Rough figures, taken from calculations and perturbed at random

polar orthorhombic HfO2, La on Hf's site by approximate HSE06 (remark: the host may rearrange around La_Hf(+1)) => depth of the +1/0 level below the CBM 5.87 eV